Approximate values from a learned model for real and hypothetical materials.

ML-r2SCAN meta-GGA gives Nb$_4$HoB in #191 an electron-phonon resistivity at 300 K of 51 μΩ-cm.

ML-r2SCAN meta-GGA gives PdNi$_3$ in #62 an estimated electronic band gap of 0.00 eV.

ML-r2SCAN+rVV10 with HSE06 band edges gives a H$_{\mathrm{Te}}$ center in Al$_2$Y$_3$La$_3$Te$_{12}$ in #141 (remark: further charges may be stable) a donor level (+1/0) above E$_v$ of 0.84 eV.

ML-r2SCAN with HSE06 band edges predicts that a Zn$_{\mathrm{Ge}}$ center in ZnGe$_2$O$_5$ in #63 (remark: further charges may be stable) has an acceptor level (0/−1) above E$_v$ of 1.18 eV.

ML-r2SCAN meta-GGA gives Y3CoSn in P21/m an unscreened plasma frequency of 1.63 eV.

ML-r2SCAN meta-GGA predicts that Ti$_2$ErNaO$_6$ in #31 has a κ$_L$ (avg., isotopically pure, 300 K, r2SCAN-BTE) of 3.4 W/(m·K).

ML-r2SCAN+U gives Ni3SiO5 in Pnma an effective mass (holes) of 4.1 m₀.

ML-r2SCAN+rVV10 gives a film of orthorhombic CaAg(001) on cubic GaN(110), fit 2 (remark: this method failed a lab check) a work per unit area to separate the interface into two free surfaces of 1.75 J/m².